Estimates, from a fitted model

Columns: ML-estimated heat of formation [eV/atom]; ML-estimated Debye temperature [K]; ML-estimated highest zone-centre phonon frequency [wavenumbers]; ML-estimated total thermal conductivity [W/(m K)]
YV7Co6 -0.17 412 325 11
SrNi4Cu -0.11 352 285 35
Sb4Te5 -0.12 164 164 1.2
CsCdI3 -1.2 106 154 0.34
EuOF -3.8 358 453 4.6
CdSeO4 -1.1 308 895 3.8
AlF2 -3.2 365 661 4.7
FeS1.92Se0.08 -0.55 611 453 10
Tl2ReBr6 -0.73 114 231 0.55
Mo0.54Re0.46S2 -0.77 281 461 41
La3W2O9 -3.1 369 807 3.0
Li3TlCl6 -1.6 217 350 0.9
Eu2Ge2O7 -2.7 386 849 4.4
Cr3Sn 0.03 401 265 6.4
Cr19B10 -0.31 813 669 37
CsAuF4 -1.9 138 570 0.9
Ru2SiRh -0.42 380 312 20
Cu2SbCl9 -0.77 156 401 1.1
EuHg2Se3 -0.9 150 175 0.73
K2NaLaCl6 -2.4 208 262 0.9
CrSnNi2 (Fm-3m) -0.18 256 223 17
YZr4N6 (Cmcm) -1.9 587 693 10
YHS -1.7 446 891 5.4
HN3 0.43 270 3565 3.2
K3Li(MoO4)2 -2.2 280 939 1.7
K2Dy4Mo5O18 -2.7 422 815 2.7
Ca0.5Mg0.5O -3.2 734 491 14
YbSi2Ni -0.74 371 417 22
Li2PbF6 -2.6 323 556 2.6
Er3WO6Br3 -3.0 268 807 1.5
H4LaLi -0.59 465 1363 3.5
BO3 -1.3 350 1581 6.8